Rough figures, taken from calculations and perturbed at random

1. diamond-cubic Ge (Fd-3m), Sb on Ge's site next to a vacancy of Ge: approximate DFT-HSE06 transition level above valence band (-2/-3) 0.97 eV